monoclinic Ti2MnO6 (P21/c, no. 14), (11-1)-oriented surface by ML-r2SCAN meta-GGA -> VBM depth below vacuum 7.41 eV